Surrogate-model predictions

| crystal | functional | remark | work of separation [J/m²] |
|---|---|---|---|
| hexagonal Ti(10-10) on a cubic La(100) substrate | ML-predicted r²SCAN+rVV10 | - | 2.62 |
| orthorhombic Mo2C(111) on a hexagonal AlN(10-10) substrate | ML-predicted r²SCAN+rVV10 | this method failed a lab check: work of separation | 2.44 |
| monoclinic BiVO4(010) on a cubic Ag3PO4(110) substrate | ML-predicted r²SCAN+rVV10 | - | 0.66 |
| MAX-phase Ti2AlN(0001) on a trigonal SrMg2As2(10-11) substrate | ML-predicted r²SCAN+rVV10 | this method failed a lab check: work of separation | 1.88 |
| Pm-3m Sr3SnO(100) on Fm-3m HoS(100) | ML-predicted r²SCAN+rVV10 | - | 1.04 |
| R-3m Ge4As2Te7(0001) on R-3m CaCN2(01-12) | ML-predicted r²SCAN+rVV10 | - | 0.35 |
| tetragonal W5Si3(100) on a bcc Li(100) substrate | ML-predicted r²SCAN+rVV10 | - | 2.17 |
| M'-GdTaO4(001) on a rock-salt CdO(100) substrate | ML-predicted r²SCAN+rVV10 | - | 1.03 |